# Predictions of a model fitted to DFT for real and hypothetical materials

We ran ML-r2SCAN and HSE06 on FeCaGe$_5$NO$_{10}$ in Pmc2$_1$, No. 26 and found that its birefringence is 0.091. When NbLa$_3$O$_7$ in P$\bar{1}$, No. 2 is calculated with ML-r²SCAN, the birefringence is 0.056. When Mg$_2$SeO$_6$H$_2$ in C2/c, No. 15 is calculated with ML-HSE, the birefringence is 0.029. When Sc$_2$S$_3$ in R$\bar{3}$c, No. 167 is calculated with ML-HSE06+D3, of the electrons alone, at long wavelengths, the birefringence is 0.035. We ran ML-HSE on Y3NiAlS7 in P63 and found that its birefringence is 0.022. We ran ML-r²SCAN on Ru$_2$PbO$_5$ in Cmce, No. 64 and found that its birefringence is 0.549. We ran ML-r2SCAN, of the electrons alone, at long wavelengths on Ti$_3$Ta$_2$Mg$_6$O$_{17}$ in P1, No. 1 and found that its birefringence is 0.081. We ran ML-r²SCAN on Mg$_2$BiNa$_3$O$_6$ in C2/m, No. 12 and found that its birefringence is 0.195. When LiNd2WO6 in P21/c is calculated with ML-r2SCAN and HSE06, the birefringence is 0.064. When PoO$_2$ in I4$_1$md, No. 109 is calculated with ML-HSE06, of the electrons alone, at long wavelengths, the birefringence is 0.160. When Zr$_5$Cs$_3$Fr$_2$I$_5$O$_{30}$ in Fmmm, No. 69 is calculated with ML-r²SCAN, the birefringence is 0.060. We ran ML-HSEsol, of the electrons alone, at long wavelengths on Al6Zn5In4Te20 in P-1 and found that its birefringence is 0.071. When WHg$_2$BaO$_5$F$_2$ in P$\bar{1}$, No. 2 is calculated with ML-HSE, the birefringence is 0.221. We ran ML-HSE on Mg$_2$Ge$_5$N$_8$ in Cc, No. 9 and found that its birefringence is 0.030. When GaRe3O12 in R3m is calculated with ML-r2SCANh, of the electrons alone, at long wavelengths, the birefringence is 0.017. We ran ML-HSE on Al$_5$KO$_2$N$_4$ in I$\bar{4}$m2, No. 119 and found that its birefringence is 0.048. We ran ML-r2SCAN0, of the electrons alone, at long wavelengths on PbNi$_2$O$_4$ in C2/m, No. 12 and found that its birefringence is 0.233. When MoLu$_2$O$_6$ in P321, No. 150 is calculated with ML-r²SCAN, the birefringence is 0.042. We ran ML-r2SCAN and r2SCAN+rVV10 on Na6OI4 in R-3c and found that its birefringence is 0.008. We ran ML-HSE on VGaO$_4$ in P3$_1$21, No. 152 and found that its birefringence is 0.020. When Rb$_6$SBr$_4$ in I4/mmm, No. 139 is calculated with ML-r2SCAN and r2SCAN+rVV10, the birefringence is 0.006. When Cs2Tl6Sn2I9Br3 in P4/mnc is calculated with ML-r2SCAN and r2SCAN+rVV10, the birefringence is 0.089. We ran ML-r2SCAN0, of the electrons alone, at long wavelengths on HfMg$_2$O$_4$ in P4$_2$/ncm, No. 138 and found that its birefringence is 0.043. We ran ML-r²SCAN on Zn$_2$RaAs$_2$ in Pnma, No. 62 and found that its birefringence is 0.227. We ran ML-r2SCAN, of the electrons alone, at long wavelengths on pyrochlore Ta$_2$Cd$_2$O$_7$ and found that its birefringence is 0.000. We ran ML-HSE on Tl$_2$NbLuB$_2$O$_8$ in P2$_1$/c, No. 14 and found that its birefringence is 0.050. When C15H12N2O2 in P21 is calculated with ML-r2SCAN and r2SCAN+rVV10, the birefringence is 0.317. We ran ML-r2SCAN, of the electrons alone, at long wavelengths on cubic NbAgO$_3$ and found that its birefringence is 0.000. When Ag$_3$FeLiTe$_2$S in P2$_1$/c, No. 14 is calculated with ML-HSE, the birefringence is 0.248. When CaCsPS$_4$ in P2$_1$2$_1$2$_1$, No. 19 is calculated with ML-r2SCAN and r2SCAN+rVV10, the birefringence is 0.073. We ran ML-HSE on KLaO2 in C2/c and found that its birefringence is 0.120. When Cu$_3$TlS$_2$ in P4/n, No. 85 is calculated with ML-r2SCAN and r2SCAN+rVV10, the birefringence is 0.148.